Surrogate-model predictions for known or invented materials (not calculations)

At the ML-r²SCAN+rVV10 level, Sr2YIn2Pb4 in C2/m shows a plasma frequency ω_p of 3.38 eV.